Machine-learning estimates, not calculations

estimated HSE06 gives the (N_i–C_O) defect complex in α-quartz silica (remark: shallow levels aren't counted) an acceptor level (−1/0) below Ec of 2.28 eV. ML-estimated HSE06 gives the (Li_i–V_N) defect complex in β-silicon nitride (remark: shallow levels aren't counted) a transition level (0/+2) below Ec of 3.96 eV. ML-estimated HSE06 gives the complex formed by interstitial vanadium and interstitial Cu in rock-salt magnesium oxide (remark: shallow levels aren't counted) a transition level (+4/+5) below Ec of 4.95 eV. surrogate HSE06 gives the (V_Hf–As_Hf) defect complex in baddeleyite-type hafnium oxide (remark: shallow levels aren't counted) a donor level (0/+1) below Ec of 4.18 eV.